Estimated by a model fitted to DFT

surrogate r2SCAN+rVV10 predicts that NiSb(10-10) [P6_3/mmc] on a PrH2(111) [Fm-3m] substrate has an interfacial work of separation of 1.4 J m⁻². surrogate r2SCAN+rVV10 predicts that Cr(110)/rock salt-type NbC(110) (remark: this method has passed no lab check, and failed one on pairs that react) has an interfacial work of separation of 4.4 J m⁻². surrogate r2SCAN+rVV10 predicts that I4/mmm NbPd3(001) on Fm-3m Rb2S(111) (remark: this method failed a lab check: work of separation) has an interfacial work of separation of 0.6 J m⁻². surrogate r2SCAN+rVV10 gives P63/mmc NiAs(10-10) on Pnma Cr3C2(001) an interfacial work of separation of 2.9 J m⁻². surrogate r2SCAN+rVV10 predicts that TaN(10-11) [P-6m2] on a TaON(111) [P2_1/c] substrate (remark: this method failed a lab check: work of separation) has an interfacial work of separation of 3.5 J m⁻². surrogate r2SCAN+rVV10 gives Hf3Te2(001) [I4/mmm] on a ZrH2(101) [I4/mmm] substrate an interfacial work of separation of 0.6 J m⁻². surrogate r2SCAN+rVV10 gives PtSi(101) [Pnma] on a ZrSi(001) [Cmcm] substrate an interfacial work of separation of 2.9 J m⁻². surrogate r2SCAN+rVV10 predicts that TbZn(110) [Pm-3m] on a CuAl2(211) [I4/mcm] substrate has an interfacial work of separation of 2.4 J m⁻². surrogate r2SCAN+rVV10 predicts that Cmc21 MoP2(111) on Pm-3m LaCd(110) has an interfacial work of separation of 2.5 J m⁻². surrogate r2SCAN+rVV10 predicts that Fm-3m HfC(100) on I4/mcm Hf2Si(001) has an interfacial work of separation of 3.7 J m⁻². surrogate r2SCAN+rVV10 gives Zr(0001) on WSi2(001) (molybdenum disilicide structure) (remark: this method has passed no lab check, and failed one on pairs that react) an interfacial work of separation of 4.3 J m⁻². surrogate r2SCAN+rVV10 predicts that NbIr(100) [P4/mmm] on a V3Sb(110) [Pm-3n] substrate has an interfacial work of separation of 6.5 J m⁻². surrogate r2SCAN+rVV10 predicts that MoO3(100) [Pnma] on a Rb2S(110) [Fm-3m] substrate has an interfacial work of separation of 0.6 J m⁻². surrogate r2SCAN+rVV10 predicts that Fm-3m Ca(111) on P213 PtAl(100) has an interfacial work of separation of 2.4 J m⁻². surrogate r2SCAN+rVV10 predicts that Pd3Sn(110) [Pm-3m] on a BaB2Se6(001) [Cmce] substrate (remark: this method failed a lab check: work of separation) has an interfacial work of separation of 1.3 J m⁻². surrogate r2SCAN+rVV10 gives RbBr(110) [Fm-3m] on a ScAlO3(100) [Pnma] substrate an interfacial work of separation of 0.9 J m⁻².